Provenance: each value below was estimated by a machine-learned model emulating the named method, and none was calculated or measured. Some random noise has been added.

We report the estimated hybrid DFT (HSE06) binding energy (positive if they attract) (between neutral defects) for Ca on Ge's site next to Sc on Ge's site in zinc-blende SiGe (F-43m, an ordered alloy) as 1.62 eV.
Density functional theory with estimated DFT (r2SCAN) puts the segregation energy for Zn on the Ge sublattice in the interfacial region of dinickel silicide/germanium(110) (remark: an idealized interface) at about -0.5 eV.
The value we adopt for the estimated hybrid DFT (HSE06) binding energy (positive if they attract) (between neutral defects) of F(i)–Ba(Ge) in zinc-blende Si0.5Ge0.5 (alloy in an ordered configuration) is about 2.2 eV.
Here the dopant segregation energy (best interface site relative to the semiconductor interior, negative if the interface is preferred) for substitutional Sn located at the silicon(111)/Ta2Ni (relaxed from COD 1524530) boundary (remark: an idealized interface) is given by estimated DFT (r2SCAN) as about -0.41 eV.
Next is the complex formed when a single Zn interstitial joins a dopant-vacancy complex of composition BV in diamond-cubic Ge (Fd3̄m) (remark: all defects neutral), where estimated hybrid DFT (HSE06) puts the stepwise interstitial binding energy at about 4.9 eV.
The estimated DFT (r2SCAN) segregation energy (best interface site versus semiconductor bulk, negative values favour pile-up) for the La5Si3/silicon(001) interface with a substitutional As atom (remark: an idealized interface) is -2.0 eV.
Here the binding energy (positive if they attract) (between neutral defects) for the Nb-C pair (Nbᵢ–C_O) in α-tin(II) oxide (P4/nmm, tetragonal) is given by estimated hybrid DFT (HSE06) as 1.8 eV.
With exchange and correlation described by estimated hybrid DFT (HSE06), the trapping energy (energy released when the neutral cluster binds one more neutral interstitial) for W at an interstitial site added to the vacancy-dopant cluster Al2V in Ge is 3.57 eV.
Property: binding energy (positive means attraction) for neutral pair from neutral constituents; system: Cl on O's site next to W on Hf's site in HfSiO4 (I41/amd); estimated hybrid DFT (HSE06) value: 5.0 eV.
